## KTlSiSeS2 [C2/m]
ML-r2SCAN+rVV10 results
bulk modulus: 20.2 GPa

## GdAg2Ga4 [C2/m]
ML-r2SCAN results
plasma frequency: 4.46 eV

## LaInO3/SrHfO3 on CaTiO3(001)
an ML model of a dielectric-dependent hybrid with spin–orbit coupling results
remark: this method failed a lab check
hole barrier from the first layer into the second: 0.77 eV

## amorphous W0.7Y0.3 alloy
ML-r2SCAN results
remark: a learned potential made the glass
formation energy: 0.47 eV/atom

## AgHg2AlS4 [I-4]
ML-DD-r2SCANH with spin-orbit coupling results
predicted band gap: 1.68 eV

## CdGaSbS [Pmn21]
ML-r2SCAN+rVV10 results
hole mass: 0.315 m_e

## Fm-3m NaH(100)/P42/mcm AgTaF6(110) heterojunction
ML-r2SCAN+rVV10 with HSE06 band edges results
valence offset (film less substrate): 1.86 eV

## a-Al2O3-ZrO2-La2O3 (40.2 mol% Al2O3 and 17.3 mol% La2O3, balance ZrO2)
ML-r2SCAN+rVV10 results
remark: a learned potential made the glass
density: 4.68 g/cm³

## a-Si0.76Mg0.24OxNy (N/(N+O) = 0.23)
ML-r2SCAN with HSE06's shift results
remark: a learned potential made the glass; this method failed a lab check
predicted Tauc gap: 5.63 eV

## NiAl(110) bonded to C-terminated Ti3AlC(001)
ML-r2SCAN+rVV10 results
remark: this method failed a lab check
work of separation: 3.04 J/m²

## BiMgVO5 [P21/c], nitrogen atom occupying an oxygen lattice site (N_O)
ML-DD-RSH-CAM results
remark: further charges may be stable
transition level above valence band (0/-1): 2.53 eV

## Cmcm Sr2Ta2O7(010) on P42/mnm ZnSb2O6(101)
ML-r2SCAN+rVV10 results
remark: this method failed a lab check
work of separation: 0.75 J/m²